Estimates, from a fitted model

compound | ML-estimated static relative permittivity
FeCa₂F₆ 7.8
YCsSb₂O₇ 13
Y2Tm2Fe3PO13 18
Cr₀.₅₆Zn₀.₄₄O 11
Ca2ZnSO6 11
Mg3Cu3(PO4)4 6.9
Li₃.₃Cs₀.₇NCl 10
VTiInO₆ 25